Values estimated by a neural network for materials that may not exist:

Compound; Method; Remark; Estimated Tauc gap [eV]
amorphous Ce87La8Nb5 oxide; ML-r2SCAN with HSE06's shift; "a learned potential made the glass; this method failed a lab check"; 3.53
amorphous Sb₀.₄₁Al₀.₄Te₀.₁₉; ML-r2SCAN with HSE06's shift; "a learned potential made the glass; this method failed a lab check"; 1.02
amorphous Sn₀.₅₅In₀.₄₁Al₀.₀₄O₁.₇₈; ML-r2SCAN with HSE06's shift; "a learned potential made the glass; this method failed a lab check"; 2.17
amorphous Si₀.₄₈Te₀.₂₉Se₀.₁₅In₀.₀₈; ML-r2SCAN with HSE06's shift; "a learned potential made the glass; this method failed a lab check"; 1.12
amorphous Ta₀.₅₇Zr₀.₃₇La₀.₀₆O₂.₂₆; ML-r2SCAN with HSE06's shift; "a learned potential made the glass; this method failed a lab check"; 4.79
amorphous Si57Al23Ti20 oxynitride with 42% N; ML-r2SCAN with HSE06's shift; "a learned potential made the glass; this method failed a lab check"; 3.55
amorphous Si₀.₉₄Sr₀.₀₆O₁.₉₄; ML-r2SCAN with HSE06's shift; "a learned potential made the glass; this method failed a lab check"; 7.28
amorphous Se₀.₅₆Ge₀.₃₉As₀.₀₅; ML-r2SCAN with HSE06's shift; "a learned potential made the glass; this method failed a lab check"; 1.24
amorphous In₀.₆₈W₀.₂₄Sn₀.₀₈O₁.₉; ML-r2SCAN with HSE06's shift; "a learned potential made the glass; this method failed a lab check"; 3.37
amorphous As36Sn64; ML-r2SCAN with HSE06's shift; "a learned potential made the glass; this method failed a lab check"; 0.27
amorphous Zr48Zn40La12 oxide; ML-r2SCAN with HSE06's shift; "a learned potential made the glass; this method failed a lab check"; 4.78
amorphous Te-Ga-In (10 at.% Ga and 10 at.% In, balance Te); ML-r2SCAN with HSE06's shift; "a learned potential made the glass; this method failed a lab check"; 0.67
amorphous Se₀.₆₉Te₀.₃₁; ML-r2SCAN with HSE06's shift; "a learned potential made the glass; this method failed a lab check"; 0.93
amorphous Al₀.₇₅Li₀.₂Ti₀.₀₅O₁.₃₂; ML-r2SCAN with HSE06's shift; "a learned potential made the glass; this method failed a lab check"; 4.51
amorphous Sb39Se52Te9; ML-r2SCAN with HSE06's shift; "a learned potential made the glass; this method failed a lab check"; 1.23
amorphous Ti70P30 oxide; ML-r2SCAN with HSE06's shift; "a learned potential made the glass; this method failed a lab check"; 4.15